Estimates for ideal, clean interfaces

Q: What does ML-predicted r2SCAN+rVV10 give for TaO2(101) [P42/mnm] deposited on Ti2O(10-10) [P-3m1]?
A: The work of separation is 3.89 J/m².

Task: estimate the ML-predicted r2SCAN+rVV10 result for Li(110) [Im-3m] deposited on CrO2(110) [P42/mnm].
Answer: work of separation 3.44 J/m²

Task: estimate the ML-predicted r2SCAN+rVV10 result for YbHg(100) [Pm-3m] deposited on TiN(100) [Fm-3m].
Answer: work of separation 1.48 J/m²

Task: estimate the ML-predicted r2SCAN+rVV10 result for Im-3m Nb(100) on P63/mmc NiSb(0001).
Answer: work of separation 4.21 J/m²